Estimated by a model fitted to DFT

Compound  Theory  Remark  W_sep [J/m²]
Li(110) on a Ti-terminated Ti2SC(0001) substrate  estimated r2SCAN+rVV10  this method has passed no lab check, and failed one on pairs that react  2.1
TlBr(110) covered by Mo2B(001)  estimated r2SCAN+rVV10  this method failed a lab check: work of separation  1.3
Fm-3m Cu(110) on Fm-3m BaO(100)  estimated r2SCAN+rVV10  this method failed a lab check: work of separation  1
I4/mmm In(101) on R3m Ga3PO7(11-20)  estimated r2SCAN+rVV10  this method failed a lab check: work of separation  1.6
Sr2ZnN2(001) covered by Pd7Se2(10-1)  estimated r2SCAN+rVV10  this method failed a lab check: work of separation  1.4
AlAs(100) covered by PtIn2(111)  estimated r2SCAN+rVV10  this method failed a lab check: work of separation  1.3
Ta2GaC(0001) covered by CoSi(100)  estimated r2SCAN+rVV10  -  4.7
Ti(10-10) covered by Ta2Ni(101)  estimated r2SCAN+rVV10  -  4.7
NiSi3P4(102) covered by MgNb2O6(010)  estimated r2SCAN+rVV10  -  1.1
Li3As(10-10) covered by Ti6O(0001)  estimated r2SCAN+rVV10  this method failed a lab check: work of separation  1.6
ZnCr2O4(100) covered by YGe(001)  estimated r2SCAN+rVV10  this method failed a lab check: work of separation  2.5
Ti2C(100) covered by Mo2N(101)  estimated r2SCAN+rVV10  -  4.3
P6/mmm VB2(10-11) on Pnma TlAgTe(100)  estimated r2SCAN+rVV10  this method failed a lab check: work of separation  0.8
V2C(111) covered by NbP(001)  estimated r2SCAN+rVV10  -  4.7
WP2(010) covered by Na(110)  estimated r2SCAN+rVV10  -  1.4
Pbam Ru5Si3(110) on Pm-3m TiIr3(110)  estimated r2SCAN+rVV10  -  5.6
Rb2SnCl6(110) covered by Sc5Ge3(10-10)  estimated r2SCAN+rVV10  this method failed a lab check: work of separation  2
Pd3P2S8(0001) covered by In(101)  estimated r2SCAN+rVV10  this method failed a lab check: work of separation  0.3
TeO2(100) covered by MgPdF6(01-12)  estimated r2SCAN+rVV10  -  0.4
Zn(0001) on a diamond-type C(110) substrate  estimated r2SCAN+rVV10  this method failed its lab check  2.5
HoTe(100) covered by NbB(010)  estimated r2SCAN+rVV10  -  2.3
BaCO3(001) covered by LaZn5(0001)  estimated r2SCAN+rVV10  this method failed a lab check: work of separation  0.6
K2O(111) covered by Pt2Si(101)  estimated r2SCAN+rVV10  this method failed a lab check: work of separation  0.7
Ag(111) on a rutile-type GeO2(100) substrate  estimated r2SCAN+rVV10  this method failed a lab check: a work of adhesion's change between two substrates  0.6
P6/mmm BaAg5(10-10) on I4/mcm W2B(211)  estimated r2SCAN+rVV10  -  2.3
TiO2(101) [I4_1/amd] covered by TmMg(110)  estimated r2SCAN+rVV10  this method failed a lab check: work of separation  2.7
GaF3(0001) covered by Sr4As2O(101)  estimated r2SCAN+rVV10  -  2.3
GaSb(110) covered by ThTe(110)  estimated r2SCAN+rVV10  this method failed a lab check: work of separation  1.3
AlNbO4(20-1) covered by c-BN(100)  estimated r2SCAN+rVV10  -  1.8
SrPd5(10-10) covered by V(111)  estimated r2SCAN+rVV10  -  5
CaS(100) covered by ThTe(110)  estimated r2SCAN+rVV10  this method failed a lab check: work of separation  0.7
Pt(111) on a CoSi(110) substrate  estimated r2SCAN+rVV10  this method has passed no lab check, and failed one on pairs that react  4